Estimated by a model fitted to DFT

When a nitrogen substitutional on arsenic adjacent to a carbon interstitial in zinc-blende GaAs is calculated with ML-predicted DFT-HSE06 (remark: shallow levels aren't counted), the transition level above valence band (0/-1) is 1.18 eV.

When a germanium substitutional on lanthanum adjacent to an antimony substitutional on lanthanum in hexagonal La2O3 is calculated with ML-estimated DFT-HSE06 (remark: shallow levels aren't counted), the transition level above valence band (+1/-1) is 3.38 eV.

When a lithium substitutional on aluminum adjacent to a nickel interstitial in corundum (Al2O3) is calculated with surrogate DFT-HSE06 (remark: shallow levels aren't counted), the transition level above valence band (+2/+1) is 0.86 eV.

We ran ML-DFT-HSE06 on an iron interstitial adjacent to a nitrogen interstitial in cubic Y2O3 (Ia-3) (remark: shallow levels aren't counted) and found that its transition level above valence band (-2/-3) is 4.68 eV.

We ran ML-estimated DFT-HSE06 on Li on Si's site next to a vacancy of Ge in zinc-blende SiGe (F-43m) (an ordered alloy) (remark: shallow levels aren't counted) and found that its transition level above valence band (-1/-2) is 0.75 eV.

When Re on Al's site next to Zr on Al's site in wurtzite AlN (P63mc) is calculated with ML-estimated DFT-HSE06 (remark: shallow levels aren't counted), the transition level above valence band (+1/0) is 3.83 eV.

We ran surrogate DFT-HSE06 on a manganese substitutional on indium adjacent to a silicon substitutional on indium in cubic In2O3 (remark: shallow levels aren't counted) and found that its transition level above valence band (+2/+1) is 1.27 eV.

We ran ML-estimated DFT-HSE06 on a tantalum substitutional on hafnium adjacent to a tellurium substitutional on oxygen in o-HfO2 (Pca21) (remark: shallow levels aren't counted) and found that its transition level above valence band (-2/-3) is 5.25 eV.

We ran estimated DFT-HSE06 on a gallium substitutional on copper adjacent to a tin substitutional on copper in Cu2O (Pn-3m) (remark: shallow levels aren't counted) and found that its transition level above valence band (+3/+2) is 0.13 eV.

When a lutetium substitutional on hafnium adjacent to a fluorine interstitial in HfSiO4 (I41/amd) is calculated with estimated DFT-HSE06 (remark: shallow levels aren't counted), the transition level above valence band (+1/0) is 0.04 eV.

We ran estimated DFT-HSE06 on a hafnium substitutional on aluminum adjacent to a strontium substitutional on aluminum in rhombohedral AlLaO3 (R-3c) (remark: shallow levels aren't counted) and found that its transition level above valence band (+4/+3) is 0.01 eV.

When As on Sr's site next to Cd on Ti's site in tetragonal SrTiO3 (I4/mcm) is calculated with ML-estimated DFT-HSE06 (remark: shallow levels aren't counted), the transition level above valence band (+1/-1) is 1.53 eV.

We ran ML-estimated DFT-HSE06 on a gallium substitutional on boron adjacent to a germanium substitutional on boron in zinc-blende BN (remark: shallow levels aren't counted) and found that its transition level above valence band (0/-1) is 5.28 eV.

We ran ML-predicted DFT-HSE06 on a germanium substitutional on silicon adjacent to a chromium interstitial in α-quartz SiO2 (P3221) (remark: shallow levels aren't counted) and found that its transition level above valence band (+1/0) is 4.16 eV.

When a cobalt interstitial adjacent to a lithium interstitial in diamond cubic Si is calculated with ML-estimated DFT-HSE06 (remark: shallow levels aren't counted), the transition level above valence band (+1/0) is 1 eV.

When the hafnium vacancy adjacent to a chromium interstitial in ZrHfO4 (Pc) (ordered alloy structure) is calculated with ML-DFT-HSE06 (remark: shallow levels aren't counted), the transition level above valence band (-2/-3) is 4.08 eV.